{"compound": "Y dissolved in Mo at 850 K", "method": "ML-DFT (r2SCAN)", "free energy of grain boundary segregation [eV]": -1.4}
{"compound": "crystalline Mg/amorphous Al2O3, interfacial oxygen 7 nm⁻²", "method": "ML-DFT (r2SCAN)", "remark": "a learned potential made the glass; this method failed a lab check", "Φm,eff [eV]": 3.1}
{"compound": "amorphous W69B23Si8", "method": "ML-DFT (r2SCAN)", "remark": "a learned potential made the glass", "formation energy per atom (E_form) [eV atom⁻¹]": 0.1}
{"compound": "Pr4O5Te", "space_group": "P-3m1, No. 164", "system": "(10-10) surface, from the bulk band edges", "method": "ML-hybrid DFT (HSE06)", "remark": "4f levels left out", "ionization potential [eV]": 3.9}
{"compound": "ErGa2/ZnO(000-1) interface", "method": "ML-r2SCAN with HSE06 band edges", "remark": "this method failed a lab check; 4f levels left out", "φBn [eV]": -0.1}
{"compound": "Cr3Sc2La25As30", "space_group": "P4/mmm, No. 123", "method": "ML-DFT (r2SCAN)", "shear modulus μ [GPa]": 39}
{"compound": "Al0.0625Ga0.9375As0.4375Sb0.5625/AlAs0.25Sb0.75 on GaSb(001)", "method": "ML-HSE06 with spin–orbit coupling", "remark": "this method failed a lab check", "Ec(AlAs0.25Sb0.75) - Ec(Al0.0625Ga0.9375As0.4375Sb0.5625) [eV]": 0.7}
{"compound": "Ni3CoTe8", "space_group": "P-3m1", "method": "ML-DFT (r2SCAN)", "shear modulus μ [GPa]": 21}